Surrogate-model predictions

{"formula": "wurtzite GaN", "sg": "P63mc", "case": "Si-on-N substitution adjacent to As at a site normally held by N", "xc": "surrogate HSE06", "binding energy when E_F lies at the conduction band's bottom [eV]": 0.11}
{"formula": "ZnGaInO4", "sg": "No. 10", "case": "complex formed by an interstitial vanadium atom and In-site Ba, compositionally ordered alloy", "xc": "ML-HSE06", "Eb (neutral defects, energy released on pairing) [eV]": 2.83}
{"formula": "3C-SiC", "case": "complex of substitutional Be on the Si sublattice and N substituting for C", "xc": "ML-predicted HSE06", "binding energy of the complex formed via Be_Si(-2) + N_C(+1) → Be_Si–N_C(-1) [eV]": 1.79}
{"formula": "α-quartz SiO2", "case": "Ge-on-Si substitution directly beside Be at a site normally held by Si", "xc": "ML-estimated HSE06", "binding energy (attraction positive) for Be_Si(-2) + Ge_Si(0) → Be_Si–Ge_Si(-2) [eV]": 0.14}
{"formula": "fluorite CaF2", "case": "complex of As at a Ca site and a Mn_i interstitial", "xc": "ML-predicted HSE06", "binding energy associated with As_Ca(+1) + Mn_i(+1) → As_Ca–Mn_i(+2) [eV]": 1.16}
{"formula": "bulk 2H-MoS2", "case": "complex of K in place of one Mo atom and P at a Mo site", "xc": "ML-HSE06", "energy released by the reaction K_Mo(-2) + P_Mo(-1) → K_Mo–P_Mo(-3) [eV]": 0.48}
{"formula": "zinc-blende SiGe", "sg": "F-43m", "case": "Ga-on-Si substitution and one Au atom in place of a host Ge atom side by side, an ordered alloy", "xc": "ML-HSE06", "E_B (neutral) [eV]": 0.77}
{"formula": "bixbyite Y2O3", "case": "Hf_Y-In_Y pair", "xc": "ML-estimated HSE06", "binding energy of the pair in charge state +1 [eV]": 0.11}